Estimates, from a fitted model

Columns: ML-estimated band gap [electron volts]; ML-estimated melting point [K]; ML-estimated bulk modulus [GPa]
Nb2V2FeO11: 1.83 1526 100
Tl2ZnCr12S20: 1.05 1534 75
HfSnH6Br3N: 2.48 559 14.6
Gd6YAgSnS13: 2.19 1610 75
CdSbS3: 1.91 924 34.2
CuIn0.16Al0.84Se2: 2.26 1358 70
SrHf0.25Pt0.75B2O6: 2.69 1549 96
RbAsPbS4: 2.01 784 17.5